Estimates from a network trained on simulations for materials that may not exist (not calculations)

Calculations on the a-Zn₀.₉Zr₀.₁O₁.₁/single-layer MoS₂ interface with ML-r2SCAN with hybrid band edges (remark: a learned potential made the glass; this method failed a lab check) yield a conduction band offset ΔE_c (positive if lower in MoS₂) of 0.8 eV.

With ML-r2SCAN with hybrid band edges, we obtain for amorphous Hf0.6Ta0.4O2.2 on monolayer MoS2 (remark: a learned potential made the glass; this method failed a lab check) a conduction band offset ΔE_c (positive if lower in MoS₂) of 1.7 eV.

With ML-r2SCAN with hybrid band edges, we obtain for the a-In₂O₃/Ge₇Sn interface (remark: a learned potential made the glass; this method failed a lab check) a conduction band offset ΔE_c (positive if lower in Ge₇Sn) of -0.4 eV.

With ML-r2SCAN with hybrid band edges, we obtain for amorphous La1O1.09N0.27 on GaN (remark: a learned potential made the glass; this method failed a lab check) a conduction band offset ΔE_c (positive if lower in GaN) of 0.8 eV.

Calculations on the a-Ga₀.₆B₀.₄O₁.₀₉N₀.₂₇/4H-SiC interface with ML-r2SCAN with hybrid band edges (remark: a learned potential made the glass; this method failed a lab check) yield a conduction band offset ΔE_c (positive if lower in 4H-SiC) of 0.1 eV.

Calculations on the a-Al₀.₈Zr₀.₂O₁.₆/Ge interface with ML-r2SCAN with hybrid band edges (remark: a learned potential made the glass; this method failed a lab check) yield a conduction band offset ΔE_c (positive if lower in Ge) of 2.8 eV.

With ML-r2SCAN with hybrid band edges, we obtain for the a-B₀.₇Ti₀.₃ON₀.₄₃/Si interface (remark: a learned potential made the glass; this method failed a lab check) a conduction band offset ΔE_c (positive if lower in Si) of 1.1 eV.

Calculations on the a-Sc₂Zr₂O₇/Si interface with ML-r2SCAN with hybrid band edges (remark: a learned potential made the glass; this method failed a lab check) yield a conduction band offset ΔE_c (positive if lower in Si) of 1.3 eV.

Calculations on the a-Be₀.₆Si₀.₄O₁.₄/Ge interface with ML-r2SCAN with hybrid band edges (remark: a learned potential made the glass; this method failed a lab check) yield a conduction band offset ΔE_c (positive if lower in Ge) of 4.2 eV.

With ML-r2SCAN with hybrid band edges, we obtain for the a-Si₀.₉Hf₀.₁O₂/InGaP₂ interface (remark: a learned potential made the glass; this method failed a lab check) a conduction band offset ΔE_c (positive if lower in InGaP₂) of 3.8 eV.

Calculations on the a-Si₀.₇N₀.₃O₂.₁₅/InAs interface with ML-r2SCAN with hybrid band edges (remark: a learned potential made the glass; this method failed a lab check) yield a conduction band offset ΔE_c (positive if lower in InAs) of 4.4 eV.

Calculations on amorphous Ho0.8Ti0.2O1.6 on Si with ML-r2SCAN with hybrid band edges (remark: a learned potential made the glass; this method failed a lab check; 4f levels left out) yield a conduction band offset ΔE_c (positive if lower in Si) of 1.4 eV.

With ML-r2SCAN with hybrid band edges, we obtain for the a-Hf₂Y₂O₇/Si interface (remark: a learned potential made the glass; this method failed a lab check) a conduction band offset ΔE_c (positive if lower in Si) of 1.6 eV.

With ML-r2SCAN with hybrid band edges, we obtain for the a-Al₂Sn₂O₇/single-layer MoS₂ interface (remark: a learned potential made the glass; this method failed a lab check) a conduction band offset ΔE_c (positive if lower in MoS₂) of -0.3 eV.

With ML-r2SCAN with hybrid band edges, we obtain for the a-Y₀.₉Al₀.₁O₁.₅/single-layer MoSe₂ interface (remark: a learned potential made the glass; this method failed a lab check) a conduction band offset ΔE_c (positive if lower in MoSe₂) of 3.0 eV.

Calculations on the a-Ta₀.₇Tm₀.₃O₁.₃₄N₀.₅₇/4H-SiC interface with ML-r2SCAN with hybrid band edges (remark: a learned potential made the glass; this method failed a lab check; 4f levels left out) yield a conduction band offset ΔE_c (positive if lower in 4H-SiC) of -0.3 eV.

With ML-r2SCAN with hybrid band edges, we obtain for amorphous Al2O3 on Ga2AsP (remark: a learned potential made the glass; this method failed a lab check) a conduction band offset ΔE_c (positive if lower in Ga₂AsP) of 1.9 eV.

With ML-r2SCAN with hybrid band edges, we obtain for the a-Al₂Ba₂O₅/GaSb interface (remark: a learned potential made the glass; this method failed a lab check) a conduction band offset ΔE_c (positive if lower in GaSb) of 2.2 eV.

With ML-r2SCAN with hybrid band edges, we obtain for the a-Ca₀.₅Tm₀.₅O₁.₀₇N₀.₁₂/4H-SiC interface (remark: a learned potential made the glass; this method failed a lab check; 4f levels left out) a conduction band offset ΔE_c (positive if lower in 4H-SiC) of -0.3 eV.

Calculations on the a-Ca₀.₉Mg₀.₁O/GaN interface with ML-r2SCAN with hybrid band edges (remark: a learned potential made the glass; this method failed a lab check) yield a conduction band offset ΔE_c (positive if lower in GaN) of 1.0 eV.

With ML-r2SCAN with hybrid band edges, we obtain for the a-B₀.₈Zr₀.₂O₀.₉₇N₀.₄₂/single-layer MoS₂ interface (remark: a learned potential made the glass; this method failed a lab check) a conduction band offset ΔE_c (positive if lower in MoS₂) of 2.4 eV.

Calculations on the a-Si₀.₆Al₀.₄O₁.₈/InAlAs₂ interface with ML-r2SCAN with hybrid band edges (remark: a learned potential made the glass; this method failed a lab check) yield a conduction band offset ΔE_c (positive if lower in InAlAs₂) of 3.0 eV.

Calculations on amorphous Si0.9Ba0.1O1.9 on 4H-SiC with ML-r2SCAN with hybrid band edges (remark: a learned potential made the glass; this method failed a lab check) yield a conduction band offset ΔE_c (positive if lower in 4H-SiC) of 2.7 eV.

Calculations on amorphous Hf0.8Mg0.2O1.8 on 4H-SiC with ML-r2SCAN with hybrid band edges (remark: a learned potential made the glass; this method failed a lab check) yield a conduction band offset ΔE_c (positive if lower in 4H-SiC) of 0.9 eV.